ML estimates for materials that may not exist (not first-principles results).

Rb2BiWO4(AsO4) (Ibca) was studied in ML-r2SCAN, where its valence-band density-of-states effective mass equals 6.9 m_e. ScInNiS<sub>4</sub> (scandium indium nickel sulfide) (Imma) was studied in ML-r2SCAN, where its valence-band density-of-states effective mass equals 2.02 m_e. Within ML-r²SCAN+rVV10, Sn<sub>2</sub>IBrCl<sub>2</sub> (C2/m) is found to have a valence-band density-of-states effective mass of 2.35 m_e. SrCa<sub>2</sub>GeI<sub>2</sub> (P2) was studied in ML-r²SCAN+rVV10, where its valence-band density-of-states effective mass equals 2.48 m_e. Sn<sub>2</sub>BiSbS<sub>5</sub> (Cmc2<sub>1</sub>) was studied in ML-r²SCAN+rVV10, where its valence-band density-of-states effective mass equals 0.98 m_e. Within ML-r²SCAN+rVV10, Rb<sub>2</sub>Zn<sub>2</sub>Te<sub>2</sub>S (C2/m) is found to have a valence-band density-of-states effective mass of 1.82 m_e. Within ML-r2SCAN, Ac<sub>2</sub>Be<sub>2</sub>O<sub>5</sub> (actinium beryllium oxide) (C2/c) is found to have a valence-band density-of-states effective mass of 3.74 m_e. Within ML-r²SCAN+rVV10, FrGaS<sub>2</sub> (francium gallium sulfide) (C2/c) is found to have a valence-band density-of-states effective mass of 4.7 m_e.